To the reader: each result here is what a machine-learned model estimates the named functional would give, not a calculation or measurement. Some random noise has been added.

Here the pair dissociation energy (energy needed to split the neutral pair into isolated neutral defects) for an extra Li atom between lattice sites directly beside the Mn interstitial in cubic BN is given by ML-HSE06 as 1.7 eV.
ML-HSE06 predicts the defect-pair binding energy for the nearest-neighbour pair of a single Ag atom replacing Sn and one Cu atom in place of a host Sn atom in rutile SnO2 (remark: all defects neutral) to be 0.93 eV.
Modelling one C atom in an interstitial position and a single Na interstitial in adjacent positions in the bixbyite In2O3 lattice with ML-HSE06, one finds that the binding energy (drop in energy from two distant neutral defects to one neutral pair) is 0.06 eV.
For an extra Cr atom between lattice sites as a nearest neighbour of the Pt_i defect in bixbyite Sc2O3, the complex binding energy (sum of the two neutral formation energies minus that of the neutral pair) expected from ML-HSE06 is about 1.29 eV.
The ML-HSE06 binding energy (neutral pair relative to its separate neutral parts, positive if bound) for In2O3 with one Na atom in an interstitial position sitting right next to the Sb_O substitutional defect is 0.8 eV.
For zinc-blende AlAs with the O_i defect sitting right next to one P atom in place of a host As atom, the ML-HSE06 pair binding energy (energy of the isolated neutral defects minus that of the neutral pair) is 0.8 eV.
The short answer is that the ML-HSE06 pairing energy (isolated neutral defects minus neutral pair, positive if bound) for one Ti atom in place of a host Be atom in the first coordination shell of substitutional Sb on the O site in BeO is about 4.08 eV.
The ML-HSE06 neutral binding energy (referenced to the two isolated neutral defects, positive if pairing is favoured) for a single Pt interstitial in the first coordination shell of the Au-on-Ti substitution in anatase TiO2 is 3.3 eV.
